Rough figures, taken from calculations and perturbed at random.

The approximate hybrid DFT (HSE06) prediction for the three-dimensional migration energy of S interstitial migration in bixbyite scandium(III) oxide (doubly negative) (remark: In r2SCAN a form with the displaced host atom further from the guest, or the host further rearranged, lies up to 1.1 eV below the lowest compact form) is 1.9 eV.
In this work, the (1 0 0) in-plane migration barrier for V_O-mediated F_O diffusion in monoclinic hafnium dioxide (triply positive) (remark: The guest and the vacancy have formal charges of one sign, so they may repel, and be kept together only by the definition) at the approximate hybrid DFT (HSE06) level is about 1.65 eV.
Density functional theory with approximate DFT (r2SCAN) puts the three-dimensional migration energy for Ca migration by the interstitial mechanism in Al2O3 (R-3c, corundum, charge +2) at 3.69 eV.
[approximate DFT (r2SCAN)] The (0 0 1) in-plane migration barrier for H interstitial migration in bulk 2H-molybdenum(IV) sulfide (singly negative) is 0.36 eV.
The migration energy (E_m) parallel to [0 0 1] for Mn migration by the interstitial mechanism in SnO2 (P42/mnm, rutile, charge +3, unpaired electrons: 4), according to approximate hybrid DFT (HSE06), is about 0.97 eV.
The approximate hybrid DFT (HSE06) data give the migration energy (E_m) parallel to [0 0 1] for C interstitial migration in polar orthorhombic hafnium dioxide (net charge +4) as about 0.83 eV.
If approximate hybrid DFT (HSE06) is used for Cu interstitial migration in rutile titania (doubly positive, unpaired electrons: 1), the resulting migration energy (E_m) parallel to [0 0 1] is 0.41 eV.
Evaluating the three-dimensional migration energy for Si interstitial migration in rhombohedral lanthanum aluminum oxide (net charge +4) (remark: r2SCAN's barrier changed by +0.31 eV from the smaller supercell to the larger, so it may not be converged in the cell's size) with approximate hybrid DFT (HSE06) gives 1.20 eV.
If approximate DFT (r2SCAN) is used for W migration by the interstitial mechanism in La2O3 (P-3m1, hexagonal, charge +6), the resulting (0 0 1) in-plane migration barrier is 2.2 eV.
The (1 0 0) in-plane migration barrier for Si interstitial migration in monoclinic zirconium oxide (net charge +4), according to approximate DFT (r2SCAN), is 2.12 eV.
Turning to V_O-mediated N_O diffusion in α-quartz silicon dioxide (singly positive) (remark: r2SCAN's barrier changed by -0.33 eV from the smaller supercell to the larger, so it may not be converged in the cell's size; In r2SCAN a form with the empty site further from the guest, or the host further rearranged, lies up to 1.1 eV below the lowest compact form; The r2SCAN search in 72 sites also met a path whose top is at only about 3.4 eV), the approximate DFT (r2SCAN) three-dimensional migration energy amounts to 4.04 eV.
The (1 0 0) in-plane migration barrier that approximate DFT (r2SCAN) assigns to V_O-mediated S_O diffusion in monoclinic hafnium dioxide (doubly positive) is 2.8 eV.
Result for V_In-mediated Zn_In diffusion in bixbyite indium sesquioxide (net charge -4) (remark: The guest and the vacancy have formal charges of one sign, so they may repel, and be kept together only by the definition), approximate DFT (r2SCAN) level, three-dimensional migration energy: about 1.90 eV.
